Values estimated by a neural network for materials that may not exist (not simulated directly).

With ML-r²SCAN, we obtain for LaTlZn [P63/mmc] a hydrostatic bulk modulus of 56 GPa.